{"formula": "BaP2", "sg": "P2_1/c", "xc": "ML-r2SCAN", "strongest infrared line [cm-1]": 199}
{"formula": "Ba2PtH4", "sg": "I4/mmm", "xc": "ML-r2SCAN", "strongest infrared line [cm-1]": 1007}
{"formula": "LaSc3(BO3)4", "sg": "C2/c", "xc": "ML-r2SCAN", "strongest infrared line [cm-1]": 1295}
{"formula": "Fr2LiGaF6", "sg": "P-3m1", "xc": "ML-r2SCAN", "strongest infrared line [cm-1]": 425}
{"formula": "MgNiPt2S6", "sg": "Cmmm", "xc": "ML-r2SCAN+U", "strongest infrared line [cm-1]": 325}
{"formula": "ZnFeCrO4 spinel", "sg": "Imma", "xc": "ML-r2SCAN+U and HSE06", "strongest infrared line [cm-1]": 407}
{"formula": "Gd5Ga3O12", "sg": "I2_12_12_1", "xc": "ML-r2SCAN and HSE06", "strongest infrared line [cm-1]": 315}
{"formula": "CdAlVO4", "sg": "Imma", "xc": "ML-r2SCAN+U and HSE06", "strongest infrared line [cm-1]": 449}
{"formula": "Na2ZnAlF7", "sg": "Imma", "xc": "ML-r2SCAN", "strongest infrared line [cm-1]": 581}
{"formula": "Ag2CdCa3Ga2S8", "sg": "P1", "xc": "ML-r2SCAN", "strongest infrared line [cm-1]": 282}
{"formula": "Rb3AsSe4", "sg": "R3c", "xc": "ML-r2SCAN+rVV10 and r2SCAN", "strongest infrared line [cm-1]": 253}
{"formula": "CaIn2S4", "sg": "Cccm", "xc": "ML-r2SCAN+rVV10 and r2SCAN", "strongest infrared line [cm-1]": 216}
{"formula": "Sn(TeS3)2", "sg": "P2_1/c", "xc": "ML-r2SCAN", "strongest infrared line [cm-1]": 236}
{"formula": "NaZn(PtO3)(OH)", "sg": "Pc", "xc": "ML-r2SCAN", "strongest infrared line [cm-1]": 2355}
{"formula": "FrBrCl2", "sg": "P-1", "xc": "ML-r2SCAN+rVV10 and r2SCAN", "strongest infrared line [cm-1]": 203}
{"formula": "Pt2SnO6", "sg": "P-31m", "xc": "ML-r2SCAN", "strongest infrared line [cm-1]": 577}
{"formula": "Ba2Pt3O8", "sg": "C2/m", "xc": "ML-r2SCAN", "strongest infrared line [cm-1]": 488}
{"formula": "Cs2O", "sg": "Fm-3m", "xc": "ML-r2SCAN+rVV10 and r2SCAN", "strongest infrared line [cm-1]": 167}
{"formula": "CaLaAgS3", "sg": "Pnma", "xc": "ML-r2SCAN", "strongest infrared line [cm-1]": 168}
{"formula": "C2GeN4", "sg": "I-4", "xc": "ML-r2SCAN+rVV10 and r2SCAN", "strongest infrared line [cm-1]": 2240}
{"formula": "YNiF5", "sg": "C2/c", "xc": "ML-r2SCAN+U and HSE06", "strongest infrared line [cm-1]": 482}
{"formula": "KBa7Hg4Pd4O16", "sg": "P21/c", "xc": "ML-r2SCAN and HSE06", "strongest infrared line [cm-1]": 528}
{"formula": "Er(OH)Se", "sg": "P2_13", "xc": "ML-r2SCAN", "strongest infrared line [cm-1]": 1476}
{"formula": "Mn3V3Bi3P2O20", "sg": "R3", "xc": "ML-r2SCAN+U and HSE06", "strongest infrared line [cm-1]": 885}
{"formula": "CaCo3(V2O7)2", "sg": "P2_1/c", "xc": "ML-r2SCAN+U and HSE06", "strongest infrared line [cm-1]": 777}
{"formula": "NaScAl3N3O14", "sg": "Fm-3m", "xc": "ML-r2SCAN", "strongest infrared line [cm-1]": 1262}
{"formula": "BeHgS2", "sg": "P3m1", "xc": "ML-r2SCAN", "strongest infrared line [cm-1]": 449}
{"formula": "NaAg2Bi3S6", "sg": "C2/m", "xc": "ML-r2SCAN", "strongest infrared line [cm-1]": 83}
{"formula": "ZnAl2Te2S2", "sg": "C2", "xc": "ML-r2SCAN+rVV10 and r2SCAN", "strongest infrared line [cm-1]": 384}
{"formula": "Be4Se3S", "sg": "P21", "xc": "ML-r2SCAN+rVV10 and r2SCAN", "strongest infrared line [cm-1]": 522}
{"formula": "AgAlAs2S6", "sg": "C2", "xc": "ML-r2SCAN+rVV10 and r2SCAN", "strongest infrared line [cm-1]": 370}
{"formula": "Cs2SiF6", "sg": "Fm-3m", "xc": "ML-r2SCAN and HSE06", "strongest infrared line [cm-1]": 726}